PdCu on Ga2AsSb(001)
functional: ML-r2SCAN meta-GGA
interfacial energy: -0.19 J/m²

VN/AlSb(001) Schottky junction
functional: ML-r2SCAN meta-GGA
interfacial energy: 0.49 J/m²

ScNi2/Ge(110) Schottky junction
functional: ML-r2SCAN meta-GGA
interfacial energy: 0.04 J/m²

LaSi/InGaP2(001) Schottky junction
functional: ML-r2SCAN meta-GGA
interfacial energy: -0.88 J/m²

ScPt3/GaSb(100) Schottky junction
functional: ML-r2SCAN meta-GGA
interfacial energy: 0.48 J/m²

ErGa3 on AlP(110)
functional: ML-r2SCAN meta-GGA
interfacial energy: 0.49 J/m²

ZrN/GaAs(100) Schottky junction
functional: ML-r2SCAN meta-GGA
interfacial energy: 1.38 J/m²

V5Si3/diamond(100) Schottky junction
functional: ML-r2SCAN meta-GGA
interfacial energy: 4.24 J/m²

La5Si3/4H-SiC(0001) Schottky junction
functional: ML-r2SCAN meta-GGA
interfacial energy: 1.51 J/m²

Gd/Cd2SeTe(110) Schottky junction
functional: ML-r2SCAN meta-GGA
interfacial energy: -2.85 J/m²

Ti5Si3/GaP(110) Schottky junction
functional: ML-r2SCAN meta-GGA
interfacial energy: 0.39 J/m²

NiGe/Ga2AsSb(001) Schottky junction
functional: ML-r2SCAN meta-GGA
interfacial energy: 0.94 J/m²

Ti5Si3 on ZnO(0001)
functional: ML-r2SCAN meta-GGA
interfacial energy: -2.02 J/m²

PtAl2 on BAs(001)
functional: ML-r2SCAN meta-GGA
interfacial energy: 1.04 J/m²

VNi2Ga/AlSb(001) Schottky junction
functional: ML-r2SCAN meta-GGA
interfacial energy: 0.62 J/m²

LaH2/BeTe(110) Schottky junction
functional: ML-r2SCAN meta-GGA
interfacial energy: -0.88 J/m²

TiN on AlAs(001)
functional: ML-r2SCAN meta-GGA
interfacial energy: 1.70 J/m²

Ti4P3/Si(110) Schottky junction, with Se segregation
functional: ML-r2SCAN meta-GGA
interfacial energy: 0.84 J/m²

ScPt on GaAs(001)
functional: ML-r2SCAN meta-GGA
interfacial energy: 0.41 J/m²

C49-TiSi2 on β-Ga2O3(-201)
functional: ML-r2SCAN meta-GGA
interfacial energy: -1.79 J/m²

ZrRh3/Cd2SeTe(001) Schottky junction
functional: ML-r2SCAN meta-GGA
interfacial energy: 0.46 J/m²

RhSi/GaN(0001) Schottky junction
functional: ML-r2SCAN meta-GGA
interfacial energy: 1.56 J/m²

LaCu2/β-Ga2O3(001) Schottky junction
functional: ML-r2SCAN meta-GGA
interfacial energy: -2.90 J/m²

Cr3Si/O-terminated diamond(100) Schottky junction
functional: ML-r2SCAN meta-GGA
interfacial energy: -1.55 J/m²

ReO3/c-BN(001) Schottky junction
functional: ML-r2SCAN meta-GGA
interfacial energy: -2.43 J/m²

W/Cd2SeTe(001) Schottky junction
functional: ML-r2SCAN meta-GGA
interfacial energy: 1.91 J/m²

Hf2Au on 4H-SiC(0001)
functional: ML-r2SCAN meta-GGA
interfacial energy: 1.42 J/m²

TaGe2/SiGe(100) Schottky junction
functional: ML-r2SCAN meta-GGA
interfacial energy: 1.25 J/m²

ErAs/4H-SiC(000-1) Schottky junction
functional: ML-r2SCAN meta-GGA
interfacial energy: 2.30 J/m²

WRh3/Si(110) Schottky junction, with Ti segregation
functional: ML-r2SCAN meta-GGA
interfacial energy: -0.94 J/m²

HfSi2/CdSe(0001) Schottky junction
functional: ML-r2SCAN meta-GGA
interfacial energy: -0.47 J/m²

ZrNi/Si(111) Schottky junction
functional: ML-r2SCAN meta-GGA
interfacial energy: -0.52 J/m²